# Predictions of a model fitted to DFT

According to ML-r2SCAN meta-GGA, Mg3Zn4P4 [C2/m] has a ρ × λ (best axis) of 77 ×10⁻¹⁶ Ω m².
According to ML-HSE06 hybrid DFT, the orthorhombic NaTlCaCl4 (101) surface [#74] (from the bulk band edges) has an electron affinity of 1.71 eV.
According to ML-r2SCAN shifted to the HSE06 gap, trigonal SrV2O6 [#162] has a n∞ of 2.38.
At the ML-r2SCAN meta-GGA level, NiPd3 [Pm-3m] shows an equivalent Debye temperature for the first phonon frequency moment of 283 K.
At the ML-r2SCAN meta-GGA level, tetragonal CuCaF4 [#123] (at T = 300 K) shows a phonon frequency below which 50% of the heat is carried of 82.4 1/cm.
According to ML-r2SCAN meta-GGA, hexagonal Mg3Rh2NiIn3 [#189] has a R at λ = 650 nm of 59.5 %.
According to ML-r2SCAN+rVV10 shifted to the HSE06 gap, tetragonal CuZn2GaS4 [#121] has a nc(589 nm) of 2.55.
According to ML-r2SCAN meta-GGA, hexagonal ZnRu2O5 [#175] has an elastic tensor component C12 of 96 GPa.
At the ML-r2SCAN meta-GGA level, orthorhombic Sn2Rh2Cu [#43] shows an imaginary dielectric function ε2 (interband only) at 3 eV of 13.2.
At the ML-r2SCAN meta-GGA level, monoclinic Sr8Mo2Ge [#12] shows a density of electronic states at εF of 0.633 per eV per atom.
At the ML-r2SCAN+rVV10 level, NbGe2 (10-10) on top of NiSi3P4 (101), fit 3 shows an interface dipole barrier of -1.32 eV.
At the ML-r2SCAN meta-GGA level, orthorhombic ScTi3 [#59] shows a plasmonic quality factor −ε1/ε2 at 633 nm of 0.03.
At the ML-HSE06 hybrid DFT level, rhombohedral Sc2FeCrO6 [#146] shows an optical polarizability of 14.6 Å³ per formula unit.
At the ML-r2SCAN meta-GGA level, rhombohedral BiNi2GaO6 [#146] shows a conduction-band polaron mass of 0.314 m0.
According to ML-r2SCAN+rVV10, monoclinic CdCN3H6Br3 [#15] has a density-of-states mass of conduction electrons of 0.58 m0.
According to ML-r2SCAN meta-GGA, tetragonal Ba2GaO3F [#129] has a Fröhlich coupling constant α for holes of 4.7.
According to ML-r2SCAN meta-GGA, trigonal IrRu9In2 [#147] has a crystallographic density Dx of 12.6 g/cc.
According to ML-r2SCAN + spin-orbit coupling, orthorhombic Y2O2(O2) [#38] has a k-linear conduction-band spin-splitting coefficient of 0.0626 eV Å.
According to ML-r2SCAN meta-GGA, orthorhombic NbRhC3 [#63] has an elastic tensor component C66 of 135.2 GPa.
At the ML-r2SCAN+rVV10 level, orthorhombic Rb2LaI5 [#62] shows a hole effective mass along c of 4.7 m0.
According to ML-r2SCAN+rVV10, Cs8Rb16In7GaSb16 [Pmn21] has an energy offset of the second conduction band from the first of 0.06 eV.
At the ML-r2SCAN meta-GGA level, Y14CoAg7Bi7SbS36 [C2/m] shows an ε_ion of 14.2.
According to ML-r2SCAN + spin-orbit coupling, orthorhombic ordered Rb0.5K0.5CdSb [#38] has a coefficient α of the SOC-induced valence-band spin splitting of 0.3307 eV Å.
According to ML-r2SCAN+rVV10 with HSE06 band edges, a Bi12GeO20 (100)/BaSiO3 (001) heterostructure has a band offset CBM(Bi12GeO20) − CBM(BaSiO3) of -2.26 eV.
At the ML-r2SCAN+U level, orthorhombic SrMn2O5 [#63] (at T = 300 K) shows a lattice thermal conductivity κL of 7.9 W/m-K.
According to ML-HSE06 hybrid DFT, Ce7Ga7CuAg2Br31 [R3] has a crystallographic density Dx of 4.04 g/cc.
According to ML-r2SCAN+U, triclinic BiCo2SnO6 [#1] has an estimated smallest valence-to-conduction band separation at the same k-point of 1.40 eV.
According to ML-r2SCAN meta-GGA, Cu2NiS3 [Fdd2] has a degree of spin polarisation at the Fermi energy of 2 %.
At the ML-r2SCAN+rVV10 level, monoclinic C6H6N2O4Se [#4] shows an estimated aV (lowest direct gap) of 1.25 eV.
At the ML-r2SCAN meta-GGA level, hexagonal ZrCo3Ge2 [#191] shows a maximum local magnetic moment of 0.56 μ_B.
According to ML-r2SCAN meta-GGA, monoclinic Si4BiRh3Au8 [#10] has a R at λ = 550 nm of 55.6 %.
At the ML-r2SCAN meta-GGA level, hexagonal TbCuCd [#189] shows an imaginary dielectric function ε2 (interband only) at 0.5 eV of 74.